crystal & symmetry & system & method & result \\
\hline
Ra₄Zr₃CSe₉O₃ & I4/mcm & - & ML-r²SCAN, without spin-orbit coupling, over all directions & mean electron effective mass 1.0 electron masses \\
Y₃InTe₆ & Pnnm & at 300 K & ML-r2SCAN meta-GGA & isotopically pure lattice thermal conductivity 0.8 W/(m K) \\